Machine-learning estimates, not calculations

- TiSi2(010) (Cmcm)/Ni3Se2(01-12) (R32) interface: ML-estimated r²SCAN+rVV10 work of separation (WoS) 2.3 J/m2